Machine-learning estimates for real and hypothetical materials

ML-r2SCAN+rVV10 with HSE06 band edges run on Mg (0001) deposited on Na₂O (111) (antifluorite type) finished: ΦBn = 2.5 eV
ML-r2SCANh run on monoclinic Ac₂PdSiO₆ (space group #14) finished: estimated VBM–CBM gap = 2.6 eV